Machine-learning estimates, not calculations

Q: What does estimated r2SCAN+rVV10 give for YPt$_{2}$(110) deposited on Cu$_{3}$TaSe$_{4}$(100) (remark: this method failed a lab check: work of separation)?
A: The work of separation is 1.36 J/m².

Task: estimate the estimated r2SCAN+rVV10 result for ZrC(100) deposited on K$_{2}$HgO$_{2}$(001) (remark: this method failed a lab check: work of separation).
Answer: work of separation 0.42 J/m²